These calculated values have been blurred a little, so none is exact

## monoclinic HfO2, N_i interstitial
approximate HSE06 results
remark: N_i can rearrange into a lower defect
depth of the +1/0 level below the CBM: 2.89 eV

## zircon, ZrSiO4, N_O-P_Si complex
approximate HSE06 results
transition level above valence band (+1/0): 1.81 eV

## CuAu-I ordered InGaAs2, Ga monovacancy next to Si substituting for In, an ordered alloy
approximate HSE06 results
remark: Si_In–v_Ga can rearrange into a lower defect; v_Ga can rearrange into a lower defect
binding energy (positive if they attract) (Si_In(+1) + v_Ga(-3) → Si_In–v_Ga(-2)): 0.39 eV

## β-Ga2O3, nearest-neighbour pair of a single F atom replacing O and a single S atom replacing O
approximate HSE06 results
energy of the +3/+1 transition above the valence band top: 1.29 eV

## C (Fd-3m), 1NN complex of Mg occupying one C site with the C_i defect
approximate HSE06 results
energy released by the reaction Mg_C(-2) + C_i(0) → Mg_C–C_i(-2): 2.87 eV

## silicon, Ge on the Si site paired with interstitial Ni
approximate HSE06 results
remark: Ge_Si–Ni_i(0) is lower with its parts further apart
pair binding energy for a Fermi level at mid-gap: -0.34 eV

## HfSiO4 (I41/amd), Si occupying one Hf site and an extra H atom between lattice sites on neighbouring sites
approximate HSE06 results
binding energy (positive if they attract) (Si_Hf(0) + H_i(-1) → Si_Hf–H_i(-1)): 2.83 eV

## wurtzite GaN (P63mc), first-neighbour pair formed by the In_Ga substitutional defect and F at an interstitial site
approximate HSE06 results
remark: In_Ga–F_i can rearrange into a lower defect; F_i can rearrange into a lower defect
binding energy, neutral complex from neutral partners: -0.08 eV

## h-BN (P63/mmc), B on the N sublattice and an extra H atom between lattice sites side by side
approximate HSE06 results
binding energy (positive if they attract) (B_N(0) + H_i(-1) → B_N–H_i(-1)): 2.9 eV

## α-quartz SiO2 (P3221), complex of a zirconium atom occupying a silicon site and an extra, interstitial lithium atom
approximate HSE06 results
remark: the host may rearrange around Zr_Si–Li_i(-1); the host may rearrange around Li_i(-1)
binding energy evaluated at the conduction band's bottom: 0.92 eV

## alpha-quartz GeO2 (P3121), Hf on Ge's site next to P on Ge's site
approximate HSE06 results
binding energy at E_F = the host's own trapped hole's level: -0.36 eV

## zinc-blende GaAs, P atom at an interstitial site carrying total charge +1
approximate r2SCAN results
rate-limiting migration barrier (in all three dimensions): 0.15 eV